ML estimates for materials that may not exist:

| Compound | Symmetry | System | Functional | Remark | Result |
|---|---|---|---|---|---|
| Ru solute in Rh at 900 K | - | - | ML-r2SCAN | - | free energy of solute segregation to grain boundaries -0.1 eV |
| BeTa2 | P6/mmm | - | ML-r2SCAN | - | mean linear CTE at room temperature 6 10⁻⁶/K |
| a-SiO2–Re3Hf interface | - | - | ML-r2SCAN | a learned potential made the glass | unrelaxed work of separation 2.4 J/m^2 |
| CdCoSnO4 | Imma | - | ML-r²SCAN+U | - | hole mass 3 m₀ |
| K(NH3)2NH2 | C222_1 | (110) surface plane, from the bulk band edges | ML-r²SCAN+rVV10 | - | ionisation energy 3.8 eV |
| MnFe2Co | P3 | (11-21) surface plane | ML-RPBE | - | RPBE adsorption energy of H -0.6 eV |
| GaAsSb (Sb content 68.75%)/Hg0.25Zn0.375Cd0.1875Mg0.1875Se, (001) orientation, at the in-plane lattice constant of In0.375Ga0.625As | - | - | ML-HSE06 with spin–orbit coupling | this method failed a lab check | Ec(second layer) - Ec(first layer) -0.6 eV |
| Ge | I41/amd | dilute Co solute | ML-r2SCAN | - | enthalpy of solution from the pure element 0.8 eV |
| sodium disulfide (Na2S2) | P6_3/mmc | - | ML-r2SCAN | - | r2SCAN electronic dielectric constant 3.6 |
| 1L α-In2Se3 (tetrahedral In down) contacted by NiAl(110) | - | - | ML-r²SCAN+rVV10 with HSE06 band edges | this method failed a lab check | electron injection barrier 0.6 eV |
| AlSb3SO5 | C2/m | - | ML-r²SCAN+rVV10 | - | hole mass 1.2 m₀ |
| strontium molybdate (SrMoO4) | P2_1/c | Cu in an interstitial position (Cu_i) | ML-r²SCAN with HSE06 band edges | further charges may be stable | (0/−1) CTL above the VBM 4.9 eV |
| NbRu on amorphous Al2O3 with 4.5 O/nm² between them | - | - | ML-r2SCAN | a learned potential made the glass | unrelaxed work of separation 2.5 J/m^2 |
| Al4Si3O12 | P21212 | - | ML-r2SCAN | - | bulk elastic modulus 172 GPa |
| BaTa on amorphous Al2O3 | - | - | ML-r2SCAN | a learned potential made the glass; this method failed a lab check | effective gate work function φm,eff 3.2 eV |
| AgCrSnSe2S2 | P-1 | temperature: 300 | ML-r2SCAN | - | isotropic average of the lattice thermal conductivity tensor at room temperature without isotopic disorder (phonon Boltzmann equation, r2SCAN meta-GGA) 2.1 W/m-K |
| CeTi3Te8O24 | P1 | (100) surface, from the bulk band edges | ML-r²SCAN+rVV10 | - | ionisation energy 6.8 eV |
| Ag2CdGeS4 | I-4 | - | ML-HSEsol | - | electronic dielectric constant 5.8 |
| C16H12Cl3NO4 | Pc | - | ML-r²SCAN+rVV10 | - | hole mass 10 m₀ |
| melt-quenched amorphous Ga58Sb42 (at.%) | - | - | ML-r²SCAN+rVV10 | a learned potential made the glass | formation energy 0.0 eV/atom |
| 1L MoTe2 contacted by ZrN(100) | - | - | ML-r²SCAN+rVV10 | - | unrelaxed work of separation W_sep 1.2 J/m^2 |
| SrZn4Ge2 | Cmmm | - | ML-r²SCAN, from the Fermi surface | - | ⟨ħω_p⟩ 5.5 eV |
| a-Co79Ta21 (at.%) | - | - | ML-r2SCAN | a learned potential made the glass | formation energy 0.1 eV/atom |
| Y4Ir7Ge6 | I-42m | - | ML-r2SCAN | - | plasma frequency ωp 2.4 eV |
| a-Al2O3–Cu3Al interface | - | - | ML-r2SCAN | a learned potential made the glass | unrelaxed work of separation 1.2 J/m^2 |
| ferroelectric orthorhombic HfO2(210)/marcasite-type OsSb2(010) heterostructure | - | - | ML-r²SCAN+rVV10 with HSE06 band edges | - | Ev(film) - Ev(substrate) -2.9 eV |
| GePd2Rh | R-3m | - | ML-r2SCAN | - | plasma frequency ωp 4.7 eV |
| CrPt6Ag | P4/mmm | (211) surface plane | ML-RPBE | - | adsorption energy of CO calculated with the RPBE functional -1.6 eV |
| Sc2NbGa | Fm-3m | (110) surface | an ML model of the study of adsorption in HSE06 (starting from r²SCAN+rVV10's structures) | - | ΔE_ads(CO) at the HSE06 level -3.1 eV |
| amorphous Ni37Si35Ca17Y11 oxide | - | - | ML-r²SCAN+rVV10 | a learned potential made the glass | density ρ 3.7 g/cm^3 |
| Sr3WO5 | Pbcm | - | ML-r²SCAN+U | - | hole mass 3.2 m₀ |
| RbBSe3 | P2_1/c | F dopant on a Se site (FSe) | ML-r²SCAN+rVV10 with HSE06 band edges | further charges may be stable | (+1/0) CTL above the VBM 0.8 eV |